Crystal, Space group, Functional, Remark, Result
Ag2AlAu, Imm2, ML-DFT-r2SCAN, -, width of the hyperbolic region 0.000 eV
Ag2Pd2Ba, I4/mmm, ML-DFT-r2SCAN, -, reflectivity at the dip wavelength 42.0 %
Ru8Ir3MoFe12, P4/mmm, ML-DFT-r2SCAN, -, degree of transport spin polarisation 16 %
C12H21F2NO3Te, P2_1, ML-r2SCAN+rVV10, -, E(VB) − E(VB−1) 0.004 eV
GaInZnSiTe2Se3, P1, ML-r2SCAN+rVV10 and r2SCAN, -, average ħω_LO 22.6 meV
Ga2Ir2Te3, R-3m, ML-rev-vdW-DF2, -, density ρ 9.6 g/cm³
VSrSbO6, P-31c, ML-r2SCAN+U, -, slope of ln(magnetic moment) vs. ln(volume) 0.24
C12H32Au2Br8N2O6, P-1, ML-r2SCAN+rVV10 shifted to the HSE06 gap, -, predicted blueshift of the absorption onset from the bandgap 0.050 eV
amorphous Al76Ge19Zr5 oxynitride with 47% N, -, ML-r2SCAN with HSE06's shift, a learned potential made the glass; this method failed a lab check, refractive index at 633 nm 1.959
Hf6TiZn15Cr, Pmm2, ML-DFT-r2SCAN, -, elastic constant C33 198 GPa
SnZn2V4, R-3m, ML-DFT-r2SCAN, -, imaginary dielectric function ε_2 (interband only) at 1.25 eV 25.4
Rb2Na3InI6, C2/m, ML-r2SCAN+rVV10, -, energy offset of the second conduction band from the first 0.46 eV
BaGeSi3O9, P-6c2, ML-DFT-r2SCAN, -, electron effective mass including polaronic renormalisation 0.90 mₑ
BiSn2SrTe4, P4/mmm, ML-r2SCAN+rVV10, -, optical reflectivity R at 550 nm 63.1 %
LuF3, P3_112, ML-r2SCAN shifted to the HSE06 gap, -, birefringence value (Δn) at λ = 589 nm 0.0092
Ca8Au2Co, Immm, ML-DFT-r2SCAN, -, elastic constant C13 21 GPa
Bi2Co12Fe10Na, Pmma, ML-DFT-r2SCAN, -, magnitude of the spin polarization at the Fermi level 38.2 %
AlPd11Sr, R-3m, ML-DFT-r2SCAN, -, average volume per atom 16.6 Å3/atom
Bi4Au3Gd3, I-43d, ML-r2SCAN+rVV10 shifted to the HSE06 gap, -, refractive index at 589 nm 4.64
C10H9ClN2O6, P-1, ML-DFT-r2SCAN, -, electron effective mass including polaronic renormalisation 9.8 mₑ
Sr2Zn4SnGe3, P-4m2, ML-DFT-r2SCAN, -, elastic constant C66 30.1 GPa
NiCoP2, Pmc2_1, ML-DFT-r2SCAN, -, electronic density of states at the Fermi level N(E_F) 0.394 per eV per atom
Co3Mg2Zr, P4/mmm, ML-DFT-r2SCAN, -, density ρ 5.90 g/cm³
Ta3Ge, C2/m, ML-DFT-PBEsol, -, electronic density of states at the Fermi level N(E_F) 0.578 per eV per atom